Estimates from a network trained on simulations for materials that may not exist

With ML-r2SCAN+rVV10, we obtain for triclinic CuNb2F12 [P-1] a distance to the next conduction band of its spin of 2.5 eV.

Calculations on SnFe12O19 [P63/mmc] with ML-r2SCAN+U yield a distance to the next conduction band of its spin of 0.0 eV.

With ML-r2SCAN+U+rVV10, we obtain for tetragonal Na2FeI4 [I-42m] a distance to the next conduction band of its spin of 0.0 eV.

Calculations on orthorhombic Cs2CuCoO4 [Fddd] with ML-r2SCAN+U yield a distance to the next conduction band of its spin of 0.0 eV.

With ML-r2SCAN+U, we obtain for trigonal Li2MnF6 [P-3m1] a distance to the next conduction band of its spin of 0.0 eV.

Calculations on C14H24Cr2O18 [P-1] with ML-r2SCAN+rVV10 yield a distance to the next conduction band of its spin of 0.1 eV.

With ML-r²SCAN, we obtain for cubic K2UPuO6 [Fm-3m] a distance to the next conduction band of its spin of 0.0 eV.

With ML-r2SCAN+U, we obtain for Ba2CoTiO6 [P21/c] a distance to the next conduction band of its spin of 0.0 eV.